# Values estimated by a neural network (not calculations)

* rhombohedral Ba3Nb2O8(0001) covered by fcc Au(111): ML-r2SCAN+rVV10 (remark: this method failed a lab check) work of separation 0.5 J/m²